Estimates from a network trained on simulations for possibly hypothetical materials (not calculations).

When melt-quenched amorphous P2O5-La2O3-SrO (molar ratio 76.4:12.3:11.3) is calculated with ML-r2SCAN+rVV10 (remark: a learned potential made the glass), the gravimetric density is 3.12 g/cm³.

When GaZr on an a-SiO2 substrate is calculated with ML-r2SCAN (remark: a learned potential made the glass; this method failed a lab check), the gate electrode EWF is 4.00 eV.

We ran ML-r2SCAN on melt-quenched amorphous Si0.64H0.36 (ρ = 1.797 g/cm³) (remark: a learned potential made the glass) and found that its static relative permittivity is 9.6.

When melt-quenched amorphous S81Si19 is calculated with an ML model of a learned potential, the specific mass is 1.80 g/cm³.

We ran ML-r2SCAN on the (103) surface of TiSi [P4/nmm] and found that its E_surf is 1.58 J m-2.

When monolayer Bi2Se3 on Cr(100) is calculated with ML-r2SCAN+rVV10, the W_ad (unrelaxed) is 5.64 J m-2.

When Y3Sb on an a-SiO2 substrate is calculated with ML-r2SCAN (remark: a learned potential made the glass; this method failed a lab check), the gate electrode EWF is 3.27 eV.

We ran ML-r2SCAN on NiAu3 [R-3m, #166] and found that its unscreened plasma frequency is 6.03 eV.

When Cr3B2Pb10O22 [P-1, #2] (T = 300 K) is calculated with ML-r2SCAN+U, the κ_L (isotopically pure) is 0.69 W/mK.

We ran ML-r2SCAN+rVV10 on PbLi2Br4 [C2/m, #12] and found that its effective mass of holes is 1.05 m_e.

We ran ML-r2SCAN on CuV4Se8 [Pmmn] and found that its unscreened plasma frequency is 1.36 eV.

When a neutral O vacancy in Ag2HfTiO5 [I4/mmm] (O-rich) is calculated with ML-r2SCAN, the defect formation enthalpy ΔH_f is 3.22 eV.